crystal  space group  functional  integrated IR intensity (strongest peak) [km/mol]
Li2Ca2(CO3)3  Amm2  ML-r2SCAN  2905
ZrTi3Mn8O24  Cmmm  ML-r²SCAN+U and HSE06  9661
BaGa2SiO6  P1  ML-r2SCAN  726
Sr2YAlS5  Cmc21  ML-r²SCAN+rVV10 and r²SCAN  665